Surrogate-model predictions

With surrogate r2SCAN+rVV10, we obtain for Mg₂Ge(111) covered by Ni₂Ge(101) (remark: this method failed a lab check: work of separation) a work of separation of 1.77 J/m².

Calculations on CuZn(110) on Ni2B(112) (CuAl2 structure) with surrogate r2SCAN+rVV10 (remark: this method has passed no lab check, and failed one on pairs that react) yield a work of separation of 3.39 J/m².